# Learned estimates of DFT results

ML-r2SCAN predicts that InMg in contact with a-ZrO2, interfacial oxygen 2 nm⁻² (remark: a learned potential made the glass; this method failed a lab check) has an effective work function of the metal on the dielectric of 3.60 eV. ML-r2SCAN, quasi-harmonic to first order gives CrGe in P2_13, #198 a direction-averaged linear expansion coefficient αL(300 K) computed with the r2SCAN functional of 23.1 ppm/K. an ML model of a dielectric-dependent hybrid + spin-orbit coupling gives the β-(AlxGa1−x)2O3 (x = 0.375)/β-Al1.5In0.25Ga0.25O3 interface on β-Al1.5Ga0.5O3(010) (remark: this method failed a lab check) a valence band step from β-Al1.5In0.25Ga0.25O3 to β-Al0.75Ga1.25O3 of 0.21 eV. ML-r2SCAN+D3 gives amorphous Ge–As–S (6 at.% Ge, 24 at.% As and 70 at.% S) (remark: a learned potential made the glass) a predicted bandgap energy with band tails omitted of 2.24 eV.